Output of a DFT surrogate.

| Compound | Space group | Method | Lateral contraction ratio ν |
|---|---|---|---|
| Mo2S3 | P21/m | ML-DFT (r2SCAN) | 0.237 |
| ScCu$_{2}$O$_{6}$ (scandium copper oxide) | P-31m, no. 162 | ML-DFT (r2SCAN) | 0.324 |